Lab notebook, p. 12: GeMoP₃H₁₁ (R-3c), ML-estimated mean atomic volume = 11.65 Å³/atom
This thesis concerns Na2.94Ir0.06Ca3GaP4, which has an ML-estimated average volume per atom of 23.4 Å³.